Rough figures, taken from calculations and perturbed at random.

For the migration barrier for 3D percolation for diffusion of the Ti_Cd-Va_Cd complex in CdTe (charge state 0), the approximate r2SCAN value is about 1.03 eV.
If you need the conduction band offset ΔE_c (positive if lower in the bottom layer) for the 2D heterostructure SnS2/PtS2, approximate r²SCAN+rVV10 with HSE06 band edges gives -0.81 eV.
When W_Hf-C_O in monoclinic HfO2 (remark: C_O–W_Hf can rearrange into a lower defect) is treated with approximate HSE06, the E_b for neutral defects (> 0 is attractive) is about 3.6 eV.
The short answer is that the approximate r²SCAN+rVV10 rigid work of separation for the In(001)/1L-TiS3 junction is 0.4 J/m2.
With exchange and correlation described by approximate r²SCAN+rVV10 with HSE06 band edges, the valence band offset ΔE_v (positive if lower in the substrate) for the WS2(0001)/Zn2PN3(100) heterojunction is -0.08 eV.
